## Hf4Co4Ge7 (I4/mmm)
ML-r²SCAN results
shear modulus: 104 GPa

## P41212 Ti5Si4(001) on C2/c Ta2O5(100)
ML-r²SCAN+rVV10 with HSE06 band edges results
remark: this method failed a lab check
electron barrier: 0.5 eV

## BaCeP2 (R-3m), (10-11) surface
an ML model of the study of adsorption in HSE06+D4 (starting from r²SCAN's structures) results
adsorption energy of S by HSE06+D4: -1.7 eV

## GaN/In0.0625Al0.875Ga0.0625N heterostructure, strained to GaN (10−10)
ML-HSE06 with spin–orbit coupling results
remark: this method failed a lab check
electron barrier from the first layer into the second: 0.7 eV

## cubic SrWIn26P26 (F-43m), (110) surface
ML-r²SCAN+rVV10 results
surface energy: 0.8 J/m²

## monoclinic SrSi2O5 (C2/c)
ML-HSE results
electronic permittivity: 2.8

## glassy silicon titanium oxide (Ti/(Si+Ti) = 0.02)
ML-r²SCAN results
remark: a learned potential made the glass
formation energy: -2.9 eV/atom

## cubic TiNi2Hg3 (Fd-3m)
ML-r²SCAN results
shear modulus: 35 GPa

## rhombohedral V8MoRe2 (R3m), (0001) surface
ML-r²SCAN results
work function: 3.8 eV

## glassy hafnium yttrium strontium oxynitride (Hf0.47Y0.44Sr0.09O1.229N0.307)
ML-r²SCAN results
remark: a learned potential made the glass
static dielectric constant: 20

## tetragonal Ra3Bi4O12 (P4/mmm)
ML-r²SCAN results
mean linear thermal expansion at 300 K: 12 ppm/K

## MgCl2(0001)/LaCuOS(001)
ML-r²SCAN+rVV10 with HSE06 band edges results
valence offset (film less substrate): -4.9 eV

## K2HgSnTe4 (I-4), K on Sn's site, in the growth that favours it most
ML-r²SCAN with HSE06 band edges results
remark: further charges may be stable
formation energy with Fermi level in mid gap: 2.1 eV

## trigonal Hf2Zr2O (P-3)
ML-r²SCAN results
plasma frequency: 2.7 eV

## hexagonal Co6Sn4B (P63/mmc), vacancy-mediated Co self-diffusion, path: the easiest
ML-r²SCAN on a learned potential's paths results
migration barrier: 1.9 eV

## AlGaN (Al fraction 0.1875)/InAlN (In fraction 0.0625) heterostructure, strained to In0.0625Ga0.9375N (10−10)
ML-HSE06 with spin–orbit coupling results
remark: this method failed a lab check
hole barrier from the first layer into the second: 0.4 eV